ML-r2SCAN+rVV10 gives Na₃N (sodium nitride) (space group Fm-3m) a vibrational free energy (50 K) of 36.3 meV/atom.